Machine-learning estimates, not calculations

With ML-estimated r2SCAN+rVV10, we obtain for orthorhombic Ag<sub>2</sub>BaSnS<sub>4</sub> (100) with an orthorhombic BaCl<sub>2</sub> (001) overlayer a separation work of 0.42 J m-2.
With ML-estimated r2SCAN+rVV10, we obtain for tetragonal W<sub>5</sub>Si<sub>3</sub> (110) with a hexagonal Ho (0001) overlayer a separation work of 3.76 J m-2.
With ML-estimated r2SCAN+rVV10, we obtain for antifluorite Na<sub>2</sub>O (111) with a tetragonal CoPt (100) overlayer (remark: this method failed a lab check: work of separation) a separation work of 0.76 J m-2.
Calculations on orthorhombic AgCu<sub>2</sub>PS<sub>4</sub> (010) with an orthorhombic Rb<sub>2</sub>S<sub>3</sub> (110) overlayer with ML-estimated r2SCAN+rVV10 yield a separation work of 0.45 J m-2.
Calculations on P42/mnm ZnF2(100) on Fm-3m NaH(100) with ML-estimated r2SCAN+rVV10 yield a separation work of 0.51 J m-2.
With ML-estimated r2SCAN+rVV10, we obtain for tetragonal Ba<sub>2</sub>ZrO<sub>4</sub> (001) with a tetragonal CdZnTe<sub>2</sub> (001) [zincblende (100)] overlayer a separation work of 0.55 J m-2.
With ML-estimated r2SCAN+rVV10, we obtain for P-6m2 NbN(10-12) on Pnma Ni2Ge(001) a separation work of 4.21 J m-2.
Calculations on rhombohedral Bi<sub>3</sub>Se<sub>4</sub> (0001) with a hexagonal V<sub>2</sub>AlC (10-10) overlayer with ML-estimated r2SCAN+rVV10 yield a separation work of 1.27 J m-2.
With ML-estimated r2SCAN+rVV10, we obtain for tetragonal Pd<sub>4</sub>S (110) with a tetragonal Hf<sub>3</sub>Si<sub>2</sub> (100) overlayer a separation work of 5.28 J m-2.
Calculations on orthorhombic Ca<sub>2</sub>Si (011) with an orthorhombic Cu<sub>2</sub>GeTe<sub>3</sub> (010) overlayer with ML-estimated r2SCAN+rVV10 (remark: this method failed a lab check: work of separation) yield a separation work of 1.6 J m-2.
Calculations on CuPd (110)/CaSnO<sub>3</sub> (001) with ML-estimated r2SCAN+rVV10 (remark: this method failed a lab check: a work of adhesion's change between two substrates) yield an ideal work of separation (W<sub>sep</sub>) of 1.5 J m-2.
With ML-estimated r2SCAN+rVV10, we obtain for rhombohedral BiI<sub>3</sub> (01-12) with a fcc Au (110) overlayer (remark: this method failed a lab check: work of separation) a separation work of 0.81 J m-2.
With ML-estimated r2SCAN+rVV10, we obtain for orthorhombic Ir<sub>2</sub>Si (001) with a cubic ScSe (100) overlayer a separation work of 2.86 J m-2.
With ML-estimated r2SCAN+rVV10, we obtain for cubic ZrRh<sub>3</sub> (110) with a cubic LaRu<sub>2</sub> (110) overlayer a separation work of 4.57 J m-2.
Calculations on Ag(001) on MgB2(10−11) (aluminium diboride structure) with ML-estimated r2SCAN+rVV10 (remark: this method has passed no lab check, and failed one on pairs that react) yield an ideal work of separation (W<sub>sep</sub>) of 2.02 J m-2.
With ML-estimated r2SCAN+rVV10, we obtain for tetragonal FePt (001) with a tetragonal V<sub>5</sub>Si<sub>3</sub> (101) overlayer a separation work of 4.84 J m-2.
Calculations on hexagonal TaS<sub>2</sub> (0001) with a β′-NbRu (101) overlayer with ML-estimated r2SCAN+rVV10 yield a separation work of 2.47 J m-2.
With ML-estimated r2SCAN+rVV10, we obtain for cubic RhSi (110) with a cubic PdCu<sub>3</sub> (111) overlayer a separation work of 3.2 J m-2.
Calculations on cubic KTaO<sub>3</sub> (100) with a cubic YbHg (100) overlayer with ML-estimated r2SCAN+rVV10 (remark: this method failed a lab check: work of separation) yield a separation work of 0.95 J m-2.
With ML-estimated r2SCAN+rVV10, we obtain for hexagonal Dy (0001) with a tetragonal YB<sub>4</sub> (100) overlayer a separation work of 2.99 J m-2.
With ML-estimated r2SCAN+rVV10, we obtain for cubic LuPd (110) with an orthorhombic Co<sub>2</sub>Si (100) overlayer a separation work of 3.8 J m-2.
With ML-estimated r2SCAN+rVV10, we obtain for Heusler Co<sub>2</sub>FeSi (100) with a hexagonal Zr<sub>5</sub>Si<sub>3</sub> (10-10) overlayer a separation work of 4.37 J m-2.
With ML-estimated r2SCAN+rVV10, we obtain for Cmcm BaPd(010) on P42/mnm IrO2(100) a separation work of 2.31 J m-2.
Calculations on tetragonal Zr<sub>3</sub>Te (110) with a rhombohedral B<sub>13</sub>C<sub>2</sub> (01-12) overlayer with ML-estimated r2SCAN+rVV10 yield a separation work of 5.47 J m-2.
With ML-estimated r2SCAN+rVV10, we obtain for cubic Li<sub>2</sub>S (110) with a monoclinic TiO (201) overlayer (remark: this method failed a lab check: work of separation) a separation work of 1.02 J m-2.
Calculations on cubic Y<sub>3</sub>Al<sub>5</sub>O<sub>12</sub> (110) with a B2 HoRh (110) overlayer with ML-estimated r2SCAN+rVV10 (remark: this method failed a lab check: work of separation) yield a separation work of 2.29 J m-2.
Calculations on L21 Co<sub>2</sub>FeAl (111) with a tetragonal V<sub>3</sub>B<sub>2</sub> (100) overlayer with ML-estimated r2SCAN+rVV10 yield a separation work of 5.47 J m-2.
Calculations on CoAl (110)/B-terminated MgB<sub>2</sub> (10−14) with ML-estimated r2SCAN+rVV10 (remark: this method has passed no lab check, and failed one on pairs that react) yield an ideal work of separation (W<sub>sep</sub>) of 2.52 J m-2.
With ML-estimated r2SCAN+rVV10, we obtain for rhombohedral LiPb (01-12) with a tetragonal TaAs (101) overlayer a separation work of 1.51 J m-2.
With ML-estimated r2SCAN+rVV10, we obtain for hexagonal CaIn<sub>2</sub>P<sub>2</sub> (10-10) with a cubic NaCl (110) overlayer a separation work of 0.38 J m-2.
With ML-estimated r2SCAN+rVV10, we obtain for hexagonal SrAgP (10-12) with a rhombohedral Bi<sub>2</sub>Te<sub>2</sub>S (0001) overlayer a separation work of 0.67 J m-2.
With ML-estimated r2SCAN+rVV10, we obtain for fcc Th (111) with a bcc Ra (110) overlayer a separation work of 1 J m-2.